Estimates, from a fitted model

# ML-estimated fundamental band gap [electronvolts]; ML-estimated formation enthalpy [eV/atom]; ML-estimated volume per atom [Å³]
CrPS0.15Se3.85 | 1.06, -0.41, 23.0
Sb15H11 | 1.06, 0.13, 21.8
NiCu2O3 [Pmmn, orthorhombic] | 1.36, -0.94, 9.80
Hg0.92Cd0.08Te | 0.16, -0.19, 33.6
Cd0.5Zn0.5InSbTe | 0.85, -0.31, 32.3
Nb2Tl3Cu0.3K0.7Se12 | 1.14, -0.55, 27.8
La10Se14S | 2.03, -2.29, 27.2
C4H4MnF2 | 3.86, -0.60, 10.63